Estimated by a model fitted to DFT

formula, space group, case, theory, result
diamond cubic Si, Fd-3m, Be on Si's site next to Bi on Si's site, estimated HSE06, pairing energy (isolated defects minus complex) for neutral pair from neutral constituents 2.33 eV
bixbyite In2O3, Ia-3, interstitial H next to interstitial H, ML-estimated HSE06, pairing energy (isolated defects minus complex) for neutral pair from neutral constituents -0.28 eV
4H-SiC, -, nearest-neighbor F(i)–Si(i) pair, surrogate HSE06, pairing energy (isolated defects minus complex) for F(i)⁻ + Si(i)²⁺ ⇌ (F(i)-Si(i))⁺ 1.87 eV
rutile TiO2, P42/mnm, Fe on Ti's site next to interstitial H, ML-estimated HSE06, pairing energy (isolated defects minus complex) for Fe(Ti)⁰ + H(i)⁺ ⇌ (Fe(Ti)-H(i))⁺ 0.13 eV
orthorhombic Si2N2O, #36, nearest-neighbor Ti(Si)–V(O) pair, ML-predicted HSE06, pairing energy (isolated defects minus complex) for E_F = E_v + E_g/2 0.85 eV
wurtzite AlN, P63mc, La on Al's site next to Sc on Al's site, ML-predicted HSE06, pairing energy (isolated defects minus complex) for La(Al)⁰ + Sc(Al)⁰ + e⁻ ⇌ (La(Al)-Sc(Al))⁻ 0.06 eV
alpha-quartz SiO2, -, nearest-neighbor Ca(Si)–Y(Si) pair, ML-estimated HSE06, pairing energy (isolated defects minus complex) for Ca(Si)²⁻ + Y(Si)⁻ ⇌ (Ca(Si)-Y(Si))³⁻ -1.47 eV
c-BN, -, nearest-neighbor O(N)–Fe(i) pair, ML-HSE06, pairing energy (isolated defects minus complex) for O(N)⁺ + Fe(i)²⁺ ⇌ (O(N)-Fe(i))³⁺ -2.18 eV
α-Al2O3, R-3c, Li on Al's site next to interstitial Mn, ML-estimated HSE06, pairing energy (isolated defects minus complex) for Li(Al)⁻ + Mn(i)³⁺ ⇌ (Li(Al)-Mn(i))²⁺ 3.22 eV
monoclinic ZrO2, #14, nearest-neighbor Ga(O)–Ta(Zr) pair, ML-HSE06, pairing energy (isolated defects minus complex) for neutral pair from neutral constituents 2.24 eV
diamond-cubic Ge, #227, nearest-neighbor F(Ge)–O(i) pair, ML-predicted HSE06, pairing energy (isolated defects minus complex) for E_F = E_v + E_g/2 1.15 eV
rutile GeO2, #136, nearest-neighbor W(Ge)–V(Ge) pair, ML-predicted HSE06, pairing energy (isolated defects minus complex) for W(Ge)²⁺ + V(Ge)²⁻ ⇌ (W(Ge)-V(Ge))⁰ 2.88 eV
monoclinic HfO2, #14, nearest-neighbor Ca(Hf)–C(i) pair, surrogate HSE06, pairing energy (isolated defects minus complex) for Ca(Hf)²⁻ + C(i)⁰ ⇌ (Ca(Hf)-C(i))²⁻ 0.65 eV
β-Ga2O3, -, nearest-neighbor B(Ga)–Li(Ga) pair, surrogate HSE06, pairing energy (isolated defects minus complex) for B(Ga)⁰ + Li(Ga)⁰ ⇌ (B(Ga)-Li(Ga))⁰ 0.6 eV
monoclinic ZnGaInO4, #10, "nearest-neighbor V(In)–O(i) pair, ordered alloy structure", ML-estimated HSE06, pairing energy (isolated defects minus complex) for V(In)⁰ + O(i)⁺ ⇌ (V(In)-O(i))⁺ 2.28 eV
wurtzite GaN, #186, nearest-neighbor Ca(Ga)–Y(Ga) pair, estimated HSE06, pairing energy (isolated defects minus complex) for neutral pair from neutral constituents -0.01 eV